# Predictions of a model fitted to DFT for possibly hypothetical materials

ML-r2SCAN+rVV10 with HSE06 band edges run on orthorhombic SrBi₂Ta₂O₉(100)/cubic CuBr(110) heterostructure finished: valence band lineup (SrBi₂Ta₂O₉ measured from CuBr) = -2.63 eV
ML-r2SCAN run on BaAgP (I41md), (100) surface, from the bulk band edges finished: VBM depth below vacuum = 3.05 eV